Estimated by a model fitted to DFT

film of Ca4P2O(001) on Cu2CdSnTe4(001) | ML-predicted r2SCAN+rVV10 | separation work: 0.9 J/m^2